Surrogate-model predictions

When P6/mmm SrAg5(10-10) on Fm-3m NdSb(100) is calculated with ML-predicted r²SCAN+rVV10, the interfacial work of separation is 1.2 J m⁻². When the Ti₂AlC (0001)/diplatinum silicide (112) interface is calculated with ML-predicted r²SCAN+rVV10, the interfacial work of separation is 4.59 J m⁻².